Machine-learning estimates, not calculations

ML-HSE06 hybrid DFT run on β-Ga2O3 (No. 12), vanadium interstitial paired with a native gallium interstitial finished: binding energy of the complex for (Ga(i)-vanadium(i))⁺⁶ formed from Ga(i)⁺³ + vanadium(i)⁺³ (positive if bound) = -1.92 eV
estimated HSE06 hybrid DFT run on MgO (No. 225), vanadium interstitial paired with a tellurium dopant on an oxygen site finished: binding energy of the complex for E_F at midgap (positive if bound) = 0.44 eV
ML-estimated HSE06 hybrid DFT run on m-HfO2, Mn(i)-Be(Hf) complex finished: binding energy of the complex for (Be(Hf)-Mn(i))⁺³ formed from Be(Hf)⁻¹ + Mn(i)⁺⁴ (positive if bound) = 4.01 eV
estimated r2SCAN meta-GGA run on cuprite Cu2O, P(i) migration, q=-1 finished: migration barrier = 0.89 eV
surrogate HSE06 hybrid DFT run on corundum (Al2O3), Ge(Al)-Cl(O) complex (remark: shallow levels aren't counted) finished: (-1/0) thermodynamic transition level above the valence band edge = 7.09 eV
ML-HSE06 hybrid DFT run on rhombohedral LaAlO3 (R-3c), Ga on O's site next to K on La's site (remark: shallow levels aren't counted) finished: (+3/+5) thermodynamic transition level above the valence band edge = 0.08 eV
surrogate HSE06 hybrid DFT run on wurtzite ZnO, Mn(i)-C(i) complex finished: binding energy of the complex for (C(i)-Mn(i))⁺¹ formed from C(i)⁰ + Mn(i)⁺¹ (positive if bound) = 1.2 eV
ML-predicted HSE06 hybrid DFT run on beta-Si3N4, S(N)-Re(Si) complex (remark: shallow levels aren't counted) finished: (+2/+3) thermodynamic transition level above the valence band edge = 0.22 eV
ML-predicted HSE06 hybrid DFT run on wurtzite AlN (No. 186), Li(i)-N(Al) complex finished: binding energy of the complex for neutral defects (positive if bound) = 4.4 eV
ML-HSE06 hybrid DFT run on quartz (SiO2) (No. 154), H(i)-Be(Si) complex finished: binding energy of the complex for E_F at the CBM (positive if bound) = -1.35 eV
ML-HSE06 hybrid DFT run on m-ZrO2, vanadium interstitial paired with a zinc dopant on a zirconium site (remark: shallow levels aren't counted) finished: (-2/-1) thermodynamic transition level above the valence band edge = 4.6 eV
surrogate HSE06 hybrid DFT run on quartz-type GeO2, Mn(i)-Cl(i) complex finished: binding energy of the complex for (Cl(i)-Mn(i))⁻¹ formed from Cl(i)⁻¹ + Mn(i)⁰ (positive if bound) = 0.83 eV
ML-estimated HSE06 hybrid DFT run on alpha-GaN, Nb(Ga)-C(N) complex finished: binding energy of the complex for (C(N)-Nb(Ga))⁰ formed from C(N)⁻¹ + Nb(Ga)⁺¹ (positive if bound) = 0.81 eV
estimated HSE06 hybrid DFT run on zincblende InP (No. 216), N(i)-Li(i) complex (remark: shallow levels aren't counted) finished: (+1/+2) thermodynamic transition level above the valence band edge = 0.18 eV
estimated HSE06 hybrid DFT run on zinc-blende GaAs (F-43m), O on As's site next to Se on As's site finished: binding energy of the complex for (O(As)-Se(As))⁰ formed from O(As)⁻¹ + Se(As)⁺¹ (positive if bound) = 0.71 eV
ML-estimated HSE06 hybrid DFT run on 4H-SiC, Se(C)-Al(Si) complex (remark: shallow levels aren't counted) finished: (-1/0) thermodynamic transition level above the valence band edge = 3 eV
surrogate HSE06 hybrid DFT run on cubic In2O3, Cr(i)-N(O) complex finished: binding energy of the complex for neutral defects (positive if bound) = 1.69 eV
ML-estimated HSE06 hybrid DFT run on A-La2O3, Li(i)-Al(La) complex finished: binding energy of the complex for E_F at the CBM (positive if bound) = 0.4 eV
ML-estimated HSE06 hybrid DFT run on h-BN, Zr(B)-As(N) complex finished: binding energy of the complex for (As(N)-Zr(B))⁺³ formed from As(N)⁺² + Zr(B)⁺¹ (positive if bound) = 0.01 eV
ML-estimated HSE06 hybrid DFT run on cubic Y2O3 (Ia-3), Si on Y's site next to interstitial Mn finished: binding energy of the complex for (Si(Y)-Mn(i))⁺⁴ formed from Si(Y)⁺¹ + Mn(i)⁺³ (positive if bound) = 0.64 eV
estimated HSE06 hybrid DFT run on cubic BAs (No. 216), Sn(B)-As(B) complex finished: binding energy of the complex for (As(B)-Sn(B))⁺¹ formed from As(B)⁰ + Sn(B)⁺¹ (positive if bound) = 0.01 eV
ML-HSE06 hybrid DFT run on zincblende ZnSe, Be(Zn)-As(Zn) complex finished: binding energy of the complex for (As(Zn)-Be(Zn))⁺¹ formed from As(Zn)⁺¹ + Be(Zn)⁰ (positive if bound) = 0.17 eV
ML-estimated HSE06 hybrid DFT run on orthorhombic YF3, vacancy-assisted diffusion of substitutional tellurium on fluorine sites, q=-2 finished: migration barrier = 2.52 eV
estimated HSE06 hybrid DFT run on ZrSiO4 (No. 141), Mg(Si)-As(O) complex (remark: shallow levels aren't counted) finished: (+1/+3) thermodynamic transition level below the conduction band edge = 4.25 eV
ML-predicted HSE06 hybrid DFT run on zincblende GaP (No. 216), Ca(Ga)-As(Ga) complex finished: binding energy of the complex for E_F at the CBM (positive if bound) = 0.23 eV
ML-estimated HSE06 hybrid DFT run on HfZrO4 (Pc), F on O's site next to Ga on O's site, an ordered alloy finished: binding energy of the complex for neutral defects (positive if bound) = 2.66 eV
ML-predicted HSE06 hybrid DFT run on InGaZnO4 (P2/m), Al on In's site next to Si on Zn's site, an ordered alloy finished: binding energy of the complex for (Al(In)-Si(Zn))⁺² formed from Al(In)⁰ + Si(Zn)⁺² (positive if bound) = 0.04 eV
estimated HSE06 hybrid DFT run on diamond-cubic Ge (No. 227), K(i)-Te(Ge) complex finished: binding energy of the complex for (Te(Ge)-K(i))⁺¹ formed from Te(Ge)⁺² + K(i)⁺¹ + 2 e⁻ (positive if bound) = 0.07 eV
ML-predicted r2SCAN meta-GGA run on ordered zincblende GaInAs2, Hf(i) migration, q=+2 finished: migration barrier = 1.24 eV
ML-predicted HSE06 hybrid DFT run on CaF2 (Fm-3m), Ga on Ca's site next to Mo on Ca's site finished: binding energy of the complex for (Ga(Ca)-Mo(Ca))⁻¹ formed from Ga(Ca)⁻¹ + Mo(Ca)⁰ (positive if bound) = 0.95 eV
ML-predicted HSE06 hybrid DFT run on cubic Sc2O3 (Ia-3), Cu on Sc's site next to interstitial Be finished: binding energy of the complex for (Cu(Sc)-Be(i))⁻² formed from Cu(Sc)⁻² + Be(i)⁰ (positive if bound) = 1.12 eV
surrogate HSE06 hybrid DFT run on diamond cubic Si (Fd-3m), I on Si's site next to Sn on Si's site finished: binding energy of the complex for neutral defects (positive if bound) = 0.2 eV